Properties predicted by machine learning for real and hypothetical materials (not first-principles results):

crystal & space group & functional & bulk modulus [GPa] \\
\hline
Y3Nb12ReO36 & P1 & ML-r²SCAN & 131 \\
Mg7Cu2 & P-3m1 & ML-r²SCAN & 49.2 \\